{"formula": "ZnCO3", "sg": "R-3c", "case": "H_i defect", "xc": "ML-hybrid DFT (HSE06)", "remark": "further charges may be stable", "charge-state transition level (0/-) referenced to the VBM [eV]": 3.6}
{"formula": "SrPdS2", "sg": "I41/amd", "case": "Pd vacancy", "xc": "ML-hybrid DFT (HSE06)", "remark": "further charges may be stable", "charge-state transition level (0/-) referenced to the VBM [eV]": 0.7}
{"formula": "Ca3HfZr2N6", "sg": "C2/m", "case": "C on N's site", "xc": "ML-hybrid DFT (HSE06)", "remark": "further charges may be stable", "charge-state transition level (0/-) referenced to the VBM [eV]": 0.6}
{"formula": "MgCd2As2", "sg": "Ibca", "case": "V_Mg defect", "xc": "ML-hybrid DFT (HSE06)", "remark": "further charges may be stable", "charge-state transition level (0/-) referenced to the VBM [eV]": 0.1}